A fitted model's guesses (not simulated directly)

crystal	symmetry	method	F adsorption energy (HSE06) [eV]
(0001)-oriented trigonal Rb<sub>2</sub>NiTeO<sub>6</sub> surface	No. 164	an ML model of the study of adsorption in HSE06 (starting from r2SCAN's structures)	1.92